These calculated values have been blurred a little, so none is exact

## 4H-SiC [P63mc], B on Si's site next to interstitial H
approximate HSE06 results
(0/−) level relative to the valence band maximum: 3.03 eV

## α-quartz GeO2 [P3121], defect pair of a Hf-on-Ge substitution and an O vacancy
approximate HSE06 results
(2+/0) level's depth below the conduction band minimum: 2.38 eV

## hexagonal BN [P63/mmc], interstitial Ti diffusion, q=+2, unpaired electrons: 2
approximate r2SCAN results
migration barrier in the (0 0 1) plane: 1.71 eV

## tetragonal HfSiO4 [I41/amd], defect pair of a La-on-Hf substitution and a Si-on-Hf antisite
approximate HSE06 results
remark: the host may rearrange around La_Hf–Si_Hf(+1)
(2+/+) level relative to the valence band maximum: -0.05 eV

## monoclinic HfO2, defect pair of an Al-on-Hf substitution and a F interstitial
approximate HSE06 results
remark: Al_Hf–F_i can rearrange into a lower defect; F_i can rearrange into a lower defect
E_bind (energy cost of separating the pair) for E_F = E_v + E_g/2: -0.36 eV

## zincblende ZnTe [F-43m], interstitial W diffusion, q=0, unpaired electrons: 4
approximate r2SCAN results
remark: The search reached its limit of time before it had tried every likely hop, so a lower path is likelier than usual
energy barrier for three-dimensional migration: 0.89 eV

## HfZrO4 [Pc], Sc on Hf's site next to a vacancy of O, an ordered alloy
approximate HSE06 results
(2+/+) level relative to the valence band maximum: 0.15 eV

## alpha-quartz SiO2 [P3221], Hf on Si's site next to interstitial O
approximate HSE06 results
E_bind (energy cost of separating the pair) for Hf(Si) (q = 0) + O(i) (q = 0) -> (Hf(Si)-O(i)) (q = 0): 0.24 eV

## c-Si, defect pair of substitutional Pt and a C interstitial
approximate HSE06 results
remark: Pt_Si–C_i can rearrange into a lower defect; at or just beyond a band edge in HSE06
(−/2−) level relative to the valence band maximum: 0.96 eV

## diamond-cubic Ge [Fd-3m], interstitial Sb diffusion, q=+1
approximate r2SCAN results
energy barrier for three-dimensional migration: 1.17 eV

## α-Al2O3 [R-3c], Zn on Al's site next to a vacancy of O
approximate HSE06 results
E_bind (energy cost of separating the pair) for Zn(Al) (q = -1) + V(O) (q = 0) -> (Zn(Al)-V(O)) (q = -1): 1.17 eV

## InGaZnO4 [P2/m], interstitial F next to interstitial H, an ordered alloy
approximate HSE06 results
remark: F_i can rearrange into a lower defect
E_bind (energy cost of separating the pair) for F(i) (q = -1) + H(i) (q = +1) -> (F(i)-H(i)) (q = 0): 0.73 eV